Surrogate-model predictions

wurtzite GaN, La_Ga-Mo_Ga pair / ML-HSE06 (remark: shallow levels aren't counted) / thermodynamic charge transition level (+1/0) from the valence band 2.52 eV